Machine-learning estimates for known or invented materials (not simulated directly).

According to ML-r²SCAN, amorphous HfAlTiOx (Hf:Al:Ti = 59:35:6) (remark: a learned potential made the glass) has a static relative permittivity of 16.0.
According to ML-r²SCAN, amorphous SiTiBCaOx (Si:Ti:B:Ca = 47:21:21:11) (remark: a learned potential made the glass) has a static relative permittivity of 6.86.
At the ML-r²SCAN level, amorphous SiNaBTiOx (Si:Na:B:Ti = 67:15:13:5) (remark: a learned potential made the glass) shows a static relative permittivity of 4.78.
At the ML-r²SCAN level, amorphous InHfSiOx (In:Hf:Si = 57:30:13) (remark: a learned potential made the glass) shows a static relative permittivity of 15.3.